compound; symmetry; system; method; remark; result
LaRu2 on CdZnTe2(001); -; -; ML-r2SCAN with HSE06 band edges; this method failed a lab check; E_c − E_F at the interface 0.11 eV
Mo₂N(001) contact on GeS(100); -; -; ML-r2SCAN+rVV10 with HSE06 band edges; this method failed a lab check; E_c − E_F at the interface 0.43 eV
Se₇₇Ge₁₇Te₆ glass; -; -; ML-r2SCAN with HSE06's shift; "a learned potential made the glass; this method failed a lab check"; estimated Tauc gap 1.53 eV
Ge1 Y2 Zn3; Pmm2, orthorhombic; -; ML-r2SCAN; -; intraband plasma frequency 4.24 eV
ZnO(10-10) contacted by VSi₂; -; -; ML-r2SCAN with HSE06 band edges; this method failed a lab check; E_c − E_F at the interface -0.15 eV
Bi6 Ca1 O20 V4; P-1, triclinic; (0 0 1) surface plane; ML-RPBE; -; RPBE adsorption energy of H 0.09 eV
Li7 Mn6; R-3m, rhombohedral; (01-15) surface plane; an ML model of the study of adsorption in HSE06+D4 (starting from r2SCAN's structures); -; HSE06+D4 adsorption energy of carbon 1.92 eV
Mg1 N3 Zr2; I4/mmm, tetragonal; -; ML-r2SCAN; -; estimated VBM–CBM gap 0.00 eV